Machine-learning estimates, not calculations

hexagonal La2O3, Se on the O sublattice immediately neighbouring one Sr atom in place of a host La atom / estimated HSE06 (remark: shallow levels aren't counted) / thermodynamic charge transition level (+1/-1) from the valence band 1.92 eV